Surrogate-model predictions

iridium(111) on top of cobalt disilicide (111) by surrogate r2SCAN+rVV10 (remark: this method has passed no lab check, and failed one on pairs that react) -> ideal work of separation (W_sep) 4.43 J/m^2
indium monoselenide (0001) (P6̄m2) with a cubic V₃Ge(100) overlayer by surrogate r2SCAN+rVV10 (remark: this method failed a lab check: work of separation) -> separation work 1.84 J/m^2
rhombohedral yttrium iodide (0001) with a cubic scandium monoselenide (100) overlayer by surrogate r2SCAN+rVV10 (remark: this method failed a lab check: work of separation) -> separation work 0.3 J/m^2
orthorhombic V₂B₃(010) with a cubic niobium-tin(110) overlayer by surrogate r2SCAN+rVV10 -> separation work 5.12 J/m^2
hexagonal gallium(II) sulfide (0001) with a chalcopyrite magnesium germanium arsenide (100) overlayer by surrogate r2SCAN+rVV10 -> separation work 0.26 J/m^2
cubic yttrium dihydride (111) with a β-Co(111) overlayer by surrogate r2SCAN+rVV10 -> separation work 2.39 J/m^2
hexagonal copper scandium oxide (112̄0) with a cubic lanthanum aluminate (110) overlayer by surrogate r2SCAN+rVV10 -> separation work 1.82 J/m^2
copper(001) on top of yttrium oxide (110) by surrogate r2SCAN+rVV10 (remark: this method failed a lab check: a work of adhesion's change between two substrates) -> ideal work of separation (W_sep) 1.19 J/m^2
tetragonal RuIn₃(101) with a monoclinic zirconium tritelluride (101̄) overlayer by surrogate r2SCAN+rVV10 (remark: this method failed a lab check: work of separation) -> separation work 1.28 J/m^2
hexagonal yttrium disilicide (112̄0) with a L12-ordered CuAu₃(110) overlayer by surrogate r2SCAN+rVV10 -> separation work 2.16 J/m^2
cubic platinum diphosphide (100) with a rhombohedral NaInSe₂(101̄4) overlayer by surrogate r2SCAN+rVV10 -> separation work 0.96 J/m^2
tetragonal Si₃Ge(210) [diamond structure (310)] with a NaCl-type PaAs(100) overlayer by surrogate r2SCAN+rVV10 (remark: this method failed a lab check: work of separation) -> separation work 1.63 J/m^2
orthorhombic magnesium heptaboride (001) with a columbite-type magnesium niobate (100) overlayer by surrogate r2SCAN+rVV10 -> separation work 1.55 J/m^2
rhombohedral RbTbS₂(101̄4) with an orthorhombic Ti₆Ge₅(011) overlayer by surrogate r2SCAN+rVV10 (remark: this method failed a lab check: work of separation) -> separation work 1.31 J/m^2
orthorhombic Bi₂MoO₆(100) with a hexagonal Hf₃Al₃C₅(0001) overlayer by surrogate r2SCAN+rVV10 (remark: this method failed a lab check: work of separation) -> separation work 2.55 J/m^2
cubic barium telluride (100) with a tetragonal tungsten monoboride (001) overlayer by surrogate r2SCAN+rVV10 (remark: this method failed a lab check: work of separation) -> separation work 0.89 J/m^2